Calculated results with some random noise added

Within approximate HSE06, a nearest-neighbor pair of substitutional S on the N sublattice and Ge at an Al site in wurtzite AlN in P63mc is found to have a binding energy (positive if they attract) (between neutral defects) of 1.77 eV.
Within approximate HSE06, a complex of the Fe-on-Ga substitution and the Mg_Ga substitutional defect at nearest-neighbour separation in monoclinic Ga2O3 is found to have a binding energy (attraction positive) for Fe_Ga(0) + Mg_Ga(-1) → Fe_Ga–Mg_Ga(-1) of -0.19 eV.
Within approximate HSE06, a complex of substitutional boron on the gallium sublattice and manganese substituting for gallium in wurtzite GaN is found to have a binding energy (positive if they attract) (B_Ga(0) + Mn_Ga(+2) → B_Ga–Mn_Ga(+2)) of 0.48 eV.
Within approximate HSE06, Ga replacing a Si atom beside Ga in place of one Si atom in alpha-quartz SiO2 is found to have a complex binding energy, Ga_Si(0) + Ga_Si(0) → Ga_Si–Ga_Si(0) of 0.92 eV.
Substitutional Al on the Hf site and substitutional Si on the Hf site side by side in monoclinic HfO2 was studied in approximate HSE06, where its neutral complex dissociation energy equals 0.81 eV.
Ti on the Zr sublattice as a nearest neighbour of the Ca-on-Zr substitution in monoclinic ZrO2 was studied in approximate HSE06 (remark: the host may rearrange around Ca_Zr–Ti_Zr(0); the host may rearrange around Ca_Zr(0)), where its energy gain upon Ca_Zr(0) + Ti_Zr(0) → Ca_Zr–Ti_Zr(0) equals 0.39 eV.
Within approximate HSE06, B on the C sublattice and O occupying one C site on neighbouring sites in 3C-SiC is found to have a binding energy evaluated at the conduction band's bottom of 0.8 eV.
Within approximate HSE06, Al substituting for Si and a single N vacancy side by side in β-Si3N4 in P63/m is found to have a neutral binding energy of 4.31 eV.